SrLa7 in Fm-3m by ML-r2SCAN meta-GGA → shear modulus 14 GPa
Ta₅Ge₃(110)/YI₃(0001) interface by ML-r2SCAN+rVV10 (remark: this method failed a lab check) → work of separation 0.6 J/m²